Surrogate-model predictions

Formula	Method	Remark	Ideal work of separation (W_sep) [J/m^2]
BiSe2(100) [C2/m] with a CuSe2(010) [Pnnm] overlayer	surrogate r2SCAN+rVV10	this method failed a lab check: work of separation	0.4
P6/mmm LaGa2(10-12) on Pm-3m VTc(110)	surrogate r2SCAN+rVV10	-	3.3